Compound, Method, Remark, W_sep (unrelaxed) [J/m^2]
crystalline IrNi on amorphous Al2O3, ML-r2SCAN, a learned potential made the glass, 1.4
crystalline Ti3ZrN4 on amorphous HfSiO4, ML-r2SCAN, a learned potential made the glass, 1.1
MoZr on amorphous ZrO2 with 7 O/nm² between them, ML-r2SCAN, a learned potential made the glass, 3.5
PtSi3 on amorphous ZrO2, ML-r2SCAN, a learned potential made the glass, 2.3
Hf3Mn on amorphous ZrO2, ML-r2SCAN, a learned potential made the glass, 4.3
Zr3Mg on amorphous HfSiO4, ML-r2SCAN, a learned potential made the glass, 1.9
"IrLu on amorphous ZrO2, with 7 interfacial O atoms per nm²", ML-r2SCAN, a learned potential made the glass, 4.2
largely disordered Mg3Ba on amorphous Al2O3, ML-r2SCAN, a learned potential made the glass, 2.2
crystalline MoAgN2 on amorphous SiO2, ML-r2SCAN, a learned potential made the glass, 0.7
crystalline Mo3TiN4 on amorphous Al2O3, ML-r2SCAN, a learned potential made the glass, 1.4
"Hf3Ru on amorphous Al2O3, with 2 interfacial O atoms per nm²", ML-r2SCAN, a learned potential made the glass, 3.4
"crystalline Ti3Hf on amorphous Al2O3, with 2 interfacial O atoms per nm²", ML-r2SCAN, a learned potential made the glass, 3.6
TaPd3 on amorphous HfO2, ML-r2SCAN, a learned potential made the glass, 1.8
AlMg on amorphous SiO2, ML-r2SCAN, a learned potential made the glass, 1.0
crystalline Sb3Ir on amorphous ZrO2, ML-r2SCAN, a learned potential made the glass, 0.4
TcSc on amorphous Al2O3, ML-r2SCAN, a learned potential made the glass, 3.6
Ru3Ti on amorphous SiO2, ML-r2SCAN, a learned potential made the glass, 1.5
SrRu on amorphous ZrO2, ML-r2SCAN, a learned potential made the glass, 2.5
"crystalline Ti3WC4 on amorphous ZrO2, with 4.5 interfacial O atoms per nm²", ML-r2SCAN, a learned potential made the glass, 3.7
IrAl on amorphous ZrO2, ML-r2SCAN, a learned potential made the glass, 2.7
crystalline TaZrN2 on amorphous Al2O3, ML-r2SCAN, a learned potential made the glass, 1.1
largely disordered Ru3Sr on amorphous HfO2, ML-r2SCAN, a learned potential made the glass, 3.3
"crystalline Zr3AlN4 on amorphous HfSiO4, with 2 interfacial O atoms per nm²", ML-r2SCAN, a learned potential made the glass, 2.8
Hf3Ru on amorphous HfSiO4 with 4.5 O/nm² between them, ML-r2SCAN, a learned potential made the glass, 2.6